None of the values below was calculated or measured; each is a machine-learned estimate of what the named method would yield. Some random noise has been added.

As for an interstitial Fe atom at the Ge(100) face beneath a layer of AuZn (remark: an idealized interface), the dopant segregation energy (positive if the dopant prefers the semiconductor interior to every interface site) with ML-estimated r²SCAN comes out at about -2.1 eV.
Density functional theory with ML-estimated r2SCAN+rVV10 puts the relaxed film-substrate work of separation for the interface between Pb(001) and Ti-terminated Ti2AlC(0001) containing 10.3 atoms of O per square nanometre (remark: this method has passed no lab check, and failed one on pairs that react) at 0.6 J m-2.
Note that the ML-estimated r2SCAN+rVV10 relaxed separation energy per unit area for the Nb(110)/Ta-terminated Ta2B(001) junction incorporating 6.0 B atoms per square nanometre (remark: this method has passed no lab check, and failed one on pairs that react) is 4.7 J m-2.
For the binding energy (positive if they attract) (between neutral defects) of the (Ru_Si + Cd_Si) complex in elemental silicon (Si), ML-estimated HSE yields about 0.69 eV.
The ML-estimated r²SCAN functional places the solute segregation energy (energy with the dopant at its preferred interface site less that with it in the semiconductor) for a single Au interstitial placed at the Ni2B-on-Ge(111) interface (remark: an idealized interface) at -1.4 eV.
The ML-estimated r²SCAN data give the dopant segregation energy (positive if the dopant prefers the semiconductor interior to every interface site) for the C_Si substitutional defect placed at the Ta2B (relaxed from COD 1511330)-on-Si(110) interface (remark: an idealized interface) as -0.61 eV.
The interface segregation energy (referenced to the dopant inside the semiconductor, negative if the best interface site attracts it) obtained with ML-estimated r²SCAN for F at an interstitial site at the plane of contact between PtAl2 and Ge(100) (remark: an idealized interface) is -0.7 eV.
The ML-estimated HSE functional places the complex binding energy (energy cost of separating the pair) for neutral pair from neutral constituents for a vacancy of In next to interstitial F in zinc-blende InP (F-43m) at 1.37 eV.
We report the ML-estimated HSE binding energy (positive if they attract) (between neutral defects) for Ni on La's site next to interstitial Pd in hexagonal La2O3 (P-3m1) as 2.1 eV.
The ML-estimated HSE functional places the E<sub>bind</sub> for neutral pair from neutral constituents (positive means attraction) for N on Se's site next to S on Se's site in 2H-WSe2 (P63/mmc) at about 0.0 eV.
Turning to one C atom in an interstitial position at the plane of contact between Ru2Si and SiGe(110) (remark: an idealized interface), the ML-estimated r²SCAN dopant segregation energy (positive if the dopant prefers the semiconductor interior to every interface site) amounts to about -1.46 eV.
Applied to interstitial Zn sitting between the Mo3Si film and the Si(110) surface (remark: an idealized interface), ML-estimated r²SCAN gives the best-site segregation energy as -2.6 eV.
With the ML-estimated r²SCAN functional, the relaxed interfacial work of separation for a film of Pt(001) on SrMoO4(112) with 0.62 ML of S at the interface (remark: not checked against measurements) works out to 0.00 J m-2.
As for the (Co_Zn–Hf_Zn) defect complex in zinc-blende ZnSe (F4̄3m), the complex binding energy for neutral defects (isolated defects minus complex) with ML-estimated HSE comes out at 1.03 eV.
